# Approximate values from a learned model for known or invented materials (not calculations)

At the ML-r2SCAN level, CNbRhN (P-6m2) shows a plasma frequency of 4.7 eV.